- AuPt3Ag2 in No. 123: ML-r²SCAN lowest-energy plasmon 24 eV
- YLiAuIn2 in P4/nmm: ML-r²SCAN lowest-energy plasmon 12 eV
- SrLaZnAu in P-3: ML-r²SCAN lowest-energy plasmon 10 eV
- SrCaCu2Zn2 in P-3m1: ML-r²SCAN lowest-energy plasmon 7 eV
- Ba3La3Ag8Pd8 in I4/mmm: ML-r²SCAN lowest-energy plasmon 9 eV
- Zr5Ni4AsN2 in Pmn21: ML-r²SCAN lowest-energy plasmon 17 eV
- YRu5P4 in No. 123: ML-r²SCAN lowest-energy plasmon 22 eV
- BiRh5In4 in No. 123: ML-r²SCAN lowest-energy plasmon 13 eV